# Estimates from a network trained on simulations for real and hypothetical materials

an ML model of the study of a defect (r2SCAN, against HSE06's band edges) gives Cr_Ga in Ga7BN8 in Cm (remark: further charges may be stable) a formation energy of the defect with the Fermi level at mid-gap, under growth conditions that favour it of 1.1 eV.
ML-r2SCAN with HSE06 band edges gives V_Ti in Nd4Ti3Pb3O18 in Cm (in the growth that favours it most) (remark: further charges may be stable) an energy of defect formation with the Fermi level at the gap centre of 4.8 eV.
ML-r2SCAN with HSE06 band edges gives Al on Bi's site in BiAlO4 in Cmmm (in the growth that favours it most) (remark: further charges may be stable) an energy of defect formation with the Fermi level at the gap centre of 2.9 eV.
ML-r2SCAN with HSE06 band edges gives Cl_O in SrNb2O4 in Pbcm (in the growth that favours it most) (remark: further charges may be stable) an energy of defect formation with the Fermi level at the gap centre of 2.5 eV.
ML-r2SCAN with HSE06 band edges gives Cl on O's site in Li3Zn2SbO6 in C2/m (in the growth that favours it most) (remark: further charges may be stable) an energy of defect formation with the Fermi level at the gap centre of 1.5 eV.
ML-r2SCAN+rVV10 with HSE06 band edges predicts that P vacancy in K2SnP2 in Ibam (in the growth that favours it most) (remark: further charges may be stable) has an energy of defect formation with the Fermi level at the gap centre of 1.2 eV.
ML-r2SCAN with HSE06 band edges predicts that a vanadium-on-Tb substitution in α-Tb2S3 (in the growth that favours it most) (remark: further charges may be stable) has an energy of defect formation with the Fermi level at the gap centre of 1.1 eV.
ML-r2SCAN with HSE06 band edges predicts that Ag_i in AgAlS2 in I-42d (in the growth that favours it most) (remark: further charges may be stable) has an energy of defect formation with the Fermi level at the gap centre of 1.5 eV.
an ML model of the study of a defect (r2SCAN+rVV10, against HSE06's band edges) gives Ga on K's site in KNa3Cu2As2 in Pm (remark: further charges may be stable) a formation energy of the defect with the Fermi level at mid-gap, under growth conditions that favour it of 1.6 eV.
an ML model of the study of a defect (r2SCAN, against HSE06's band edges) gives interstitial H in Ag3Ge5P6 in I-43m (remark: further charges may be stable) a formation energy of the defect with the Fermi level at mid-gap, under growth conditions that favour it of 1.5 eV.
an ML model of the study of a defect (r2SCAN, against HSE06's band edges) predicts that O vacancy in MgCr2O7 in P21/c (remark: further charges may be stable) has a formation energy of the defect with the Fermi level at mid-gap, under growth conditions that favour it of 1.5 eV.
an ML model of the study of a defect (r2SCAN, against HSE06's band edges, with one trapped carrier's self-interaction removed) predicts that Ti on Al's site in InAlN2 in Pmc21 (remark: further charges may be stable) has a formation energy of the defect with the Fermi level at mid-gap, under growth conditions that favour it of -0.4 eV.
an ML model of the study of a defect (r2SCAN, against HSE06's band edges, with one trapped carrier's self-interaction removed) gives Pd on Si's site in Bi12SiO20 in I23 (remark: further charges may be stable) a formation energy of the defect with the Fermi level at mid-gap, under growth conditions that favour it of 1.4 eV.
ML-r2SCAN with HSE06 band edges predicts that P_Si in antifluorite Mg2Si (in the growth that favours it most) (remark: further charges may be stable) has an energy of defect formation with the Fermi level at the gap centre of 0.0 eV.
ML-r2SCAN with HSE06 band edges gives Sm_Sr in SrAl4O7 in C2/c (in the growth that favours it most) (remark: further charges may be stable) an energy of defect formation with the Fermi level at the gap centre of -0.9 eV.
ML-r2SCAN with HSE06 band edges gives F_O in KHfO2F in C2 (in the growth that favours it most) (remark: further charges may be stable) an energy of defect formation with the Fermi level at the gap centre of -1.0 eV.
an ML model of the study of a defect (r2SCAN+rVV10, against HSE06's band edges) gives H_i in Ba5Ge2Te2 in Cmce (remark: further charges may be stable) a formation energy of the defect with the Fermi level at mid-gap, under growth conditions that favour it of 0.7 eV.
an ML model of the study of a defect (r2SCAN+rVV10, against HSE06's band edges) predicts that N_Se in ordered GeSe0.5S0.5 in Pmc21 (remark: further charges may be stable) has a formation energy of the defect with the Fermi level at mid-gap, under growth conditions that favour it of 1.7 eV.
ML-r2SCAN+rVV10 with HSE06 band edges predicts that C_P in BaP3 in C2/m (in the growth that favours it most) (remark: further charges may be stable) has an energy of defect formation with the Fermi level at the gap centre of 2.1 eV.
ML-r2SCAN+rVV10 with HSE06 band edges gives Zr on Mg's site in Mg2HgZnSe4 in I-42m (in the growth that favours it most) (remark: further charges may be stable) an energy of defect formation with the Fermi level at the gap centre of 1.4 eV.
ML-r2SCAN+rVV10 with HSE06 band edges predicts that Sb on Ge's site in GeS2 in Fdd2 (in the growth that favours it most) (remark: further charges may be stable) has an energy of defect formation with the Fermi level at the gap centre of 1.2 eV.
ML-r2SCAN with HSE06 band edges predicts that Ge_Te in RaGeTeO6 in P312 (in the growth that favours it most) (remark: further charges may be stable) has an energy of defect formation with the Fermi level at the gap centre of 2.9 eV.
ML-r2SCAN+rVV10 with HSE06 band edges gives V_Al in LiAlSe2 in I-42d (in the growth that favours it most) (remark: further charges may be stable) an energy of defect formation with the Fermi level at the gap centre of 2.1 eV.
ML-r2SCAN with HSE06 band edges gives Ba vacancy in BaAg2S2 in Pnma (in the growth that favours it most) (remark: further charges may be stable) an energy of defect formation with the Fermi level at the gap centre of 0.3 eV.